Q: What does ML-r²SCAN give for monoclinic Sr8Mg2In in C2/m, #12?
A: The plasma frequency ωp is 1.9 eV.

Q: What does ML-r²SCAN give for monoclinic LaTiNbO6 in P21, #4?
A: The r2SCAN-BTE orientationally averaged lattice thermal conductivity at 300 K in the isotopically pure limit is 2.2 W/mK.

Q: What does an ML model of a dielectric-dependent hybrid+SOC give for KNbO3/Sr0.5Ca0.5HfO3 on YAlO3(001) (remark: this method failed a lab check)?
A: The barrier height for holes going from KNbO3 to Sr0.5Ca0.5HfO3 is 0.2 eV.

Task: estimate the ML-r²SCAN+U result for the (116) surface of Ba2TiVO6 in I4/mmm.
Answer: specific surface energy 0.9 J/m²